Calculated results with some random noise added

| Crystal | Space group | Case | Method | Remark | Result |
|---|---|---|---|---|---|
| w-aluminum nitride | - | Zn_Al-Zr_Al pair | approximate HSE06 | - | transition level ε(0/+) measured down from the CBM 5.1 eV |
| alpha-stannous oxide | - | K_Sn-H_i pair | approximate HSE06 | - | binding energy Eb for neutral defects (energy released on pairing) 1.29 eV |
| cuprite dicopper oxide | - | V_Cu-V_Cu pair | approximate HSE06 | the host may rearrange around v_Cu(0) | binding energy Eb for neutral defects (energy released on pairing) 0.29 eV |
| InP | F-43m | C migration by the interstitial mechanism, zinc-blende, charge 0, unpaired electrons: 2 | approximate HSE06 | If the spin changes on the way, to 0 unpaired electrons, the barrier in r2SCAN could be as low as 1.05 eV; If the spin changes on the way, to 0 unpaired electrons, the barrier in HSE06 could be as low as 1.12 eV | three-dimensional migration energy 1.41 eV |
| polar orthorhombic hafnium dioxide | - | beryllium hopping between interstitial positions, q = +2 | approximate r2SCAN | - | ΔEm ([0 0 1] direction) 0.82 eV |
| sphalerite (zinc(II) sulfide) | - | V_Zn-V_Zn pair | approximate HSE06 | v_Zn–v_Zn(-4) is lower with its parts further apart; v_Zn–v_Zn(-4) may not be converged; v_Zn–v_Zn can rearrange into a lower defect | binding energy Eb for EF at the CBM (energy released on pairing) -1.81 eV |
| diamond-cubic Ge | Fd-3m | B on Ge's site next to interstitial F | approximate HSE06 | - | binding energy Eb for B_Ge^{-} + F_i^{+} → (B_Ge–F_i)^{0} (energy released on pairing) 0.72 eV |
| diamond-cubic silicon | - | vacancy-mediated oxygen diffusion on the silicon sublattice, q = 0, unpaired electrons: 2 | approximate HSE06 | If the spin changes on the way, to 0 unpaired electrons, the barrier in r2SCAN could be as low as 1.97 eV; If the spin changes on the way, to 0 unpaired electrons, the barrier in HSE06 could be as low as 2.16 eV; In r2SCAN, in the smaller cell, this record's own spin lies at only 1.89 eV at the highest saddle of the path with 0 unpaired electrons | three-dimensional migration energy 2.42 eV |
| zincite (zinc(II) oxide) | - | Cu_Zn-S_O pair | approximate HSE06 | Cu_Zn–S_O can rearrange into a lower defect | binding energy Eb for Cu_Zn^{+} + S_O^{0} + h⁺ → (Cu_Zn–S_O)^{2+} (energy released on pairing) 0.79 eV |
| zinc-blende ZnTe | - | Cl_Te-V_Te pair | approximate HSE06 | v_Te can rearrange into a lower defect | binding energy Eb for Cl_Te^{+} + V_Te^{2+} → (Cl_Te–V_Te)^{3+} (energy released on pairing) -0.47 eV |
| 4H-silicon carbide | - | vanadium-on-silicon substitution next to a silicon vacancy | approximate HSE06 | vanadium_Si–v_Si can rearrange into a lower defect; v_Si can rearrange into a lower defect | binding energy Eb for vanadium_Si^{-} + V_Si^{2-} → (vanadium_Si–V_Si)^{3-} (energy released on pairing) 0.52 eV |
| fcc gold | - | vacancy-mediated tantalum diffusion on the gold sublattice | approximate r2SCAN | - | three-dimensional migration energy 1.44 eV |